According to an ML model of the study of a defect (r2SCAN+rVV10, against HSE06's band edges), interstitial H in Na3SbO in P21 (remark: further charges may be stable) has an E_form (mid-gap Fermi level, growth conditions favoring the defect) of 1.14 eV.